Machine-learning estimates, not calculations

Crystal & Method & Remark & Work of interfacial separation [J/m²] \\
\hline
film of trigonal Ta$_2$N(10$\bar{1}$0) on trigonal SrMg$_2$Bi$_2$(0001) & ML-estimated r2SCAN+rVV10 & this method failed a lab check: work of separation & 1.95 \\